| compound | symmetry | theory | effective mass of a hole (m*_h) [m0] |
|---|---|---|---|
| Bi9SeS2I7F14 | P1 | ML-r2SCAN+rVV10 | 1.75 |
| Na2Al2Si3O10·3H2O | Cc | ML-DFT-r2SCAN | 11.8 |
| Ta5F13N3O3 | P-1 | ML-r2SCAN+rVV10 | 10.3 |
| In3VHfS8 | P1 | ML-DFT-r2SCAN | 5.9 |
| Na2SiMoO6 | R3 | ML-DFT-r2SCAN | 6.3 |
| Na3VP3O9N | P213 | ML-r2SCAN+U | 17.8 |
| SnPt3O8 | P2_1/c | ML-DFT-r2SCAN | 2.65 |
| C5H13ClN2O2S | P2_1/m | ML-r2SCAN+rVV10 | 9.6 |
| C20H20Cl4AuN14 | P-1 | ML-r2SCAN+rVV10 | 10.9 |
| silver(II) hexafluoroantimonate | P-1 | ML-r2SCAN+rVV10 | 22.3 |
| Cs3RbMn4Br12 | P1 | ML-r2SCAN+U+rVV10 | 6.4 |
| Hg2MnNaF11 | P-3 | ML-DFT-r2SCAN | 7.0 |
| Rb2Zn3GeSeS5 | R3m | ML-r2SCAN+rVV10 | 1.15 |
| Li8H5NO8U | P2_1 | ML-r2SCAN+rVV10 | 11.2 |
| Ag2ZnH6 | P21/c | ML-DFT-r2SCAN | 0.77 |
| ordered CaTe0.25Se0.75 | P2/c | ML-r2SCAN+rVV10 | 0.69 |
| tetragonal pentaerythritol (C5H12O4) | - | ML-r2SCAN+rVV10 | 9.1 |
| In3Mg6La2NaCs2As10 | P-1 | ML-r2SCAN+rVV10 | 1.02 |
| ordered Na6Sn0.5Ge0.5S5 | P-1 | ML-DFT-r2SCAN | 5.6 |
| Ac2H2SeO | P-3m1 | ML-DFT-r2SCAN | 1.07 |
| Cs2LiInBi2 | Ibam | ML-r2SCAN+rVV10 | 0.58 |
| Rb2NaCr2O8·2H2O | P-1 | ML-DFT-r2SCAN | 22.8 |
| BiTc2Al3O10 | P2_1/c | ML-DFT-r2SCAN | 4.0 |
| VTa15Cr16O88 | R3m | ML-r2SCAN+rVV10 | 10.1 |
| tantalum pentoxide | C2 | ML-DFT-r2SCAN | 2.34 |
| W2Se4S | I4/m | ML-r2SCAN+rVV10 | 1.15 |
| SnMnTl2Se4 | I-42m | ML-r2SCAN+rVV10 | 0.65 |
| GaF3 | R-3c | ML-DFT-r2SCAN | 7.0 |
| NH4PO2 | P2_1/c | ML-r2SCAN+rVV10 | 5.8 |
| C9H11Cl2NO2 | P2_1 | ML-r2SCAN+rVV10 | 9.4 |
| Ac4N2Se2S | C2/m | ML-r2SCAN+rVV10 | 0.94 |
| cubic perovskite thallium cadmium fluoride | - | ML-DFT-r2SCAN | 1.43 |